# Machine-learning estimates for real and hypothetical materials (not simulated directly)

compound & space group & method & electron band mass [m_0] \\
\hline
Bi(SeO$_{3}$)Cl & P2$_{1}$2$_{1}$2$_{1}$ & ML-r2SCAN & 1.71 \\